Task: estimate the ML-r2SCAN result for monoclinic BiPb₂Sr₈ in C2/m, monoclinic.
Answer: cohesive energy with SOC 2.37 eV atom⁻¹

Task: estimate the ML-r2SCAN result for orthorhombic Ni₃Cu₃CoMnY₈ in Cmc2₁, orthorhombic.
Answer: cohesive energy with SOC 4.33 eV atom⁻¹

Task: estimate the ML-r2SCAN result for Mn2Ni2Sn3Te3Au2 in P-3m1.
Answer: cohesive energy with SOC 3.37 eV atom⁻¹

Q: What does ML-r2SCAN give for orthorhombic Ir₃SrSi₂ in Imma, orthorhombic?
A: The cohesive energy with SOC is 5.89 eV atom⁻¹.

Task: estimate the ML-r2SCAN result for Hf3Pd4Se3 in Pnma.
Answer: cohesive energy with SOC 5.07 eV atom⁻¹

Q: What does ML-r2SCAN give for Zn6Ga2AgSe5 in R3?
A: The cohesive energy with SOC is 2.58 eV atom⁻¹.

Task: estimate the ML-r2SCAN result for orthorhombic PdZn₈VSr₁₀ in Cccm, orthorhombic.
Answer: cohesive energy with SOC 2.11 eV atom⁻¹

Q: What does ML-r2SCAN give for La2Ga2Ti2O in I4/mmm?
A: The cohesive energy with SOC is 4.96 eV atom⁻¹.